ML-r2SCAN+rVV10 gives a HgF2(111) (Fm-3m)/SrTiO3(100) (Pm-3m) stack an interfacial dipole of 0.6 eV.
ML-r2SCAN+rVV10 predicts that a MgF2(110) (P42/mnm)/BaSnO3(100) (Pm-3m) stack, lattice match 2 has an interfacial dipole of 1.3 eV.
ML-r2SCAN+rVV10 predicts that an AuBr(001) (P42/ncm)/ZnSiO3(100) (C2/c) stack has an interfacial dipole of -0.8 eV.
ML-r2SCAN+rVV10 predicts that a MgGeAs2(001) (I-42d)/Ga2O3(0001) (R-3c) stack has an interfacial dipole of 0.4 eV.
ML-r2SCAN+rVV10 predicts that a MgF2(100) (P42/mnm)/InGaSb2(100) (P-4m2) [zincblende (110)] stack has an interfacial dipole of 0.2 eV.
ML-r2SCAN+rVV10 gives P63mc GaN(0001)B on C2/c Ta2O5(110) an interfacial dipole of 0.4 eV.
ML-r2SCAN+rVV10 gives Fm-3m InTe(111) on I-42d AgInSe2(110), fit 2 an interfacial dipole of -0.7 eV.
ML-r2SCAN+rVV10 predicts that a MoP(10-10) (P-6m2)/CdZnTe2(100) (P-4m2) [zincblende (110)] stack has an interfacial dipole of 0.9 eV.
ML-r2SCAN+rVV10 predicts that Fm-3m HfO2(110) on F-43m ZnTe(110), fit 2 has an interfacial dipole of -1.5 eV.
ML-r2SCAN+rVV10 gives a PdCoO2(01-15) (R-3m)/GaF3(0001) (R-3c) stack an interfacial dipole of -2.9 eV.
ML-r2SCAN+rVV10 predicts that P-3m1 CaCd2As2(0001) on Pnma K2SO4(100) has an interfacial dipole of 1.7 eV.
ML-r2SCAN+rVV10 predicts that P-4m2 AlGaAs2(100) [zincblende (110)] on P63/mmc K3P(10-10) has an interfacial dipole of 2.2 eV.
ML-r2SCAN+rVV10 predicts that C2/c Pd5B2(100) on F-43m AlP(100), fit 4 has an interfacial dipole of -1.0 eV.
ML-r2SCAN+rVV10 predicts that Pca21 ZrO2(100) on I41/amd NbBO4(110) has an interfacial dipole of -0.8 eV.
ML-r2SCAN+rVV10 predicts that Immm LiC(011) on R-3 MgTiO3(01-12), fit 3 has an interfacial dipole of -0.6 eV.
ML-r2SCAN+rVV10 gives I-42d CdGeAs2(110) on Pnma MoO3(100) an interfacial dipole of -1.7 eV.
ML-r2SCAN+rVV10 gives P3221 SiO2(01-11) on Fm-3m Mg2Si(111) an interfacial dipole of 2.4 eV.
ML-r2SCAN+rVV10 predicts that a TiS2(0001) (P-3m1)/MgO(100) (Fm-3m) stack has an interfacial dipole of 0.8 eV.
ML-r2SCAN+rVV10 gives R-3m KNdS2(10-14) on R-3m Sr3P2O8(0001) an interfacial dipole of 1.8 eV.
ML-r2SCAN+rVV10 gives Pnma LaGaO3(110) on I4/mmm Ca4Sb2O(001) an interfacial dipole of -0.8 eV.
ML-r2SCAN+rVV10 gives an InSb(110) (F-43m)/Ba2CaWO6(001) (I4/m) stack an interfacial dipole of 1.8 eV.
ML-r2SCAN+rVV10 predicts that an As(0001) (R-3m)/TaRuSb(110) (F-43m) stack has an interfacial dipole of 0.3 eV.
ML-r2SCAN+rVV10 predicts that a GeO2(100) (P42/mnm)/BaTe2(101) (I4/mcm) stack has an interfacial dipole of 1.6 eV.
ML-r2SCAN+rVV10 gives a Ba5Sb4(100) (Cmce)/SrTiN2(001) (P4/nmm) stack an interfacial dipole of 1.7 eV.
ML-r2SCAN+rVV10 gives an AlP(100) (F-43m)/BiSe2(100) (C2/m) stack an interfacial dipole of 0.3 eV.
ML-r2SCAN+rVV10 predicts that a Cu3Sn(021) (Pmmn)/Si(111) (Fd-3m) stack has an interfacial dipole of -0.2 eV.
ML-r2SCAN+rVV10 gives a CaMg2As2(10-11) (P-3m1)/KNdTe2(10-14) (R-3m) stack an interfacial dipole of -0.3 eV.
ML-r2SCAN+rVV10 gives Pnma TlAgTe(001) on P63/mmc Zr2N2S(0001) an interfacial dipole of -0.2 eV.
ML-r2SCAN+rVV10 gives F-43m GaN(110) on P4mm PbTiO3(210) an interfacial dipole of 0.6 eV.
ML-r2SCAN+rVV10 gives P-6m2 NbN(10-10) on P63/mmc BN(0001) an interfacial dipole of 0.2 eV.
ML-r2SCAN+rVV10 predicts that a WC(10-10) (P-6m2)/La2O2S(0001) (P-3m1) stack, lattice match 3 has an interfacial dipole of 2.0 eV.
ML-r2SCAN+rVV10 gives a RbHoO2(10-14) (R-3m)/ZnCl2(110) (Pna21) stack an interfacial dipole of -2.4 eV.